Surrogate-model predictions

Q: What does surrogate HSE06 give for a substitutional Be impurity at the Mo site neighboring a substitutional Si impurity at the Mo site (BeMo–SiMo) in 2H-moly disulfide (P6₃/mmc, no. 194) (remark: shallow levels aren't counted)?
A: The trap level Et − Ev (−2/−3) is 1.22 eV.

Q: What does estimated HSE06 give for a substitutional Ba impurity at the Zr site neighboring a substitutional Si impurity at the O site (BaZr–SiO) in baddeleyite (zirconium(IV) oxide) (remark: shallow levels aren't counted)?
A: The trap level Et − Ev (+2/0) is 3.3 eV.

Q: What does ML-r²SCAN give for F migration by the vacancy mechanism in SiC (F-43m) (3C, on C's site, paired with a vacancy of C, charge -1)?
A: The migration barrier is 4.03 eV.

Q: What does surrogate r²SCAN give for Fe interstitial migration in wurtzite zinc monoxide (P6₃mc, no. 186) (charge state +2)?
A: The migration barrier is 0.74 eV.

Q: What does ML-predicted HSE06 give for a substitutional Ca impurity at the Si site neighboring a substitutional Sb impurity at the Si site (CaSi–SbSi) in beta-trisilicon tetranitride (P6₃/m, no. 176)?
A: The binding energy of the complex (Fermi level at the conduction band minimum, positive means attraction) is -1.35 eV.

Q: What does ML-estimated r²SCAN give for the Si–vacancy pair moving on the Co sublattice in hcp cobalt metal (P6₃/mmc, no. 194)?
A: The migration barrier is 0.77 eV.

Q: What does estimated HSE06 give for a substitutional Fe impurity at the Zr site neighboring a substitutional W impurity at the Si site (FeZr–WSi) in zircon-type ZrSiO₄?
A: The binding energy of the complex (Fe_Zr′ + W_Si× → (Fe_Zr-W_Si)′, positive means attraction) is 0.89 eV.

Q: What does ML-estimated r²SCAN give for Ga migration by the vacancy mechanism in ZnSe (F-43m) (zinc-blende, on Se's site, paired with a vacancy of Se, charge +1)?
A: The migration barrier is 1.85 eV.

Task: estimate the ML-predicted r²SCAN result for Ga interstitial migration in rutile germanium(IV) oxide (P4₂/mnm, no. 136) (charge state +1).
Answer: migration barrier 0.59 eV

Q: What does surrogate HSE06 give for a substitutional Al impurity at the Sn site neighboring a substitutional C impurity at the O site (AlSn–CO) in cassiterite (tin(IV) oxide) (remark: shallow levels aren't counted)?
A: The trap depth Ec − Et (+5/+3) is 1.17 eV.

Q: What does ML-predicted HSE06 give for a substitutional Ge impurity at the W site neighboring a substitutional Sc impurity at the W site (GeW–ScW) in 2H-tungsten(IV) selenide?
A: The binding energy of the complex (Fermi level at the valence band maximum, positive means attraction) is 0.41 eV.

Q: What does ML-estimated HSE06 give for a Mg monovacancy neighboring an O monovacancy (VMg–VO) in magnesium monoxide (MgO) (Fm3̄m, no. 225)?
A: The binding energy of the complex (neutral pair from neutral constituents, positive means attraction) is 7.04 eV.

Q: What does ML-estimated HSE06 give for Al on B's site next to Ti on B's site in BN (F-43m)?
A: The binding energy of the complex (Fermi level at the valence band maximum, positive means attraction) is -0.02 eV.

Task: estimate the ML-HSE06 result for a substitutional Be impurity at the Al site neighboring interstitial Na (Be_Al–Naᵢ) in wurtzite aluminium nitride.
Answer: binding energy of the complex (Be_Al× + Naᵢ• → (Be_Al-Naᵢ)•, positive means attraction) 0.49 eV

Q: What does ML-predicted HSE06 give for a substitutional Mo impurity at the Ga site neighboring interstitial Cr (Mo_Ga–Crᵢ) in monoclinic gallium sesquioxide (remark: shallow levels aren't counted)?
A: The trap depth Ec − Et (+5/+4) is 3.17 eV.

Q: What does ML-predicted HSE06 give for a substitutional Cd impurity at the Al site neighboring a substitutional Zr impurity at the Al site (CdAl–ZrAl) in sapphire (aluminum(III) oxide) (remark: shallow levels aren't counted)?
A: The trap level Et − Ev (0/−1) is 6.6 eV.

Task: estimate the ML-estimated HSE06 result for a substitutional Br impurity at the Ge site neighboring a substitutional Ga impurity at the Si site (BrGe–GaSi) in zinc-blende SiGe (an ordered alloy) (remark: shallow levels aren't counted).
Answer: trap depth Ec − Et (+1/0) 0.42 eV

Q: What does ML-r²SCAN give for F interstitial migration in rutile titanium(IV) oxide (P4₂/mnm, no. 136) (charge state -1)?
A: The migration barrier is 0.71 eV.

Q: What does surrogate HSE06 give for a substitutional Hf impurity at the La site neighboring interstitial N (Hf_La–Nᵢ) in A-lanthanum sesquioxide (remark: shallow levels aren't counted)?
A: The trap level Et − Ev (+4/+3) is 1.35 eV.

Q: What does ML-HSE06 give for a substitutional P atom neighboring interstitial K (P_C–Kᵢ) in diamond (carbon)?
A: The binding energy of the complex (Fermi level at the valence band maximum, positive means attraction) is -1.4 eV.

Task: estimate the estimated HSE06 result for a substitutional Te impurity at the As site neighboring interstitial Mn (Te_As–Mnᵢ) in zinc-blende gallium monoarsenide.
Answer: binding energy of the complex (neutral pair from neutral constituents, positive means attraction) 0.08 eV

Q: What does surrogate HSE06 give for a substitutional Zr impurity at the Ga site neighboring interstitial Fe (Zr_Ga–Feᵢ) in wurtzite gallium mononitride (P6₃mc, no. 186)?
A: The binding energy of the complex (Fermi level at the valence band maximum, positive means attraction) is -1.03 eV.

Task: estimate the ML-estimated HSE06 result for a substitutional Fe impurity at the Hf site neighboring a substitutional La impurity at the Zr site (FeHf–LaZr) in hafnium zirconate (HfZrO₄) (Pc, no. 7) (an ordered alloy).
Answer: binding energy of the complex (Fe_Hf• + La_Zr′ → (Fe_Hf-La_Zr)×, positive means attraction) 0.62 eV

Task: estimate the estimated HSE06 result for Hf on O's site next to Ti on Hf's site in HfO2 (Pca21) (remark: shallow levels aren't counted).
Answer: trap depth Ec − Et (−1/−2) 1.15 eV

Q: What does surrogate r²SCAN give for Ti migration by the vacancy mechanism in GaSb (F-43m) (zinc-blende, on Ga's site, paired with a vacancy of Ga, charge +1)?
A: The migration barrier is 1.78 eV.

Task: estimate the ML-HSE06 result for a substitutional S impurity at the P site neighboring interstitial Fe (S_P–Feᵢ) in zinc-blende gallium monophosphide (F4̄3m, no. 216).
Answer: binding energy of the complex (neutral pair from neutral constituents, positive means attraction) 0.07 eV

Task: estimate the surrogate r²SCAN result for Br migration by the interstitial mechanism in CaF2 (Fm-3m) (fluorite-type, charge +1).
Answer: migration barrier 1.06 eV

Q: What does estimated r²SCAN give for Zr interstitial migration in rhombohedral lanthanum aluminium oxide (R3̄c, no. 167) (charge state +4)?
A: The migration barrier is 2.76 eV.

Q: What does ML-predicted HSE06 give for B on W's site next to C on S's site in 2H-WS2 (P63/mmc)?
A: The binding energy of the complex (B_W′ + C_S′ → (B_W-C_S)′′, positive means attraction) is -0.04 eV.

Q: What does surrogate HSE06 give for a substitutional F impurity at the O site neighboring interstitial Na (F_O–Naᵢ) in alpha-quartz silicon(IV) oxide (P3₂21, no. 154)?
A: The binding energy of the complex (F_O′ + Naᵢ′ → (F_O-Naᵢ)′′, positive means attraction) is 0.1 eV.

Task: estimate the ML-HSE06 result for a substitutional Nb impurity at the In site neighboring a substitutional W impurity at the Ga site (NbIn–WGa) in CuAu-I ordered InGaAs₂ (P4̄m2, no. 115) (an ordered alloy).
Answer: binding energy of the complex (Nb_In× + W_Ga•• → (Nb_In-W_Ga)••, positive means attraction) 0.09 eV

Q: What does estimated HSE06 give for interstitial H next to interstitial Na in ZnTe (F-43m)?
A: The binding energy of the complex (Hᵢ• + Naᵢ• → (Hᵢ-Naᵢ)••, positive means attraction) is -0.2 eV.